ML estimates for possibly hypothetical materials

largely disordered PdTi on amorphous ZrO2 with 4.5 O/nm² between them; ML-r2SCAN (remark: a learned potential made the glass; this method failed a lab check); effective work function: 3.76 eV